Estimated by a model fitted to DFT

monoclinic HfO2 (space group P21/c), Li interstitial directly beside Si occupying one Hf site | ML-HSE06 | binding energy evaluated at the host's own trapped hole's level 0.3 eV
SiC, Si-site Ru with an adjacent Si vacancy with charge -2, 4H | ML-r2SCAN | migration barrier 3.54 eV